Task: estimate the ML-r2SCAN meta-GGA result for a dilute Ga solute in Ta (Im-3m).
Answer: dissolution energy from the elemental solute -0.40 eV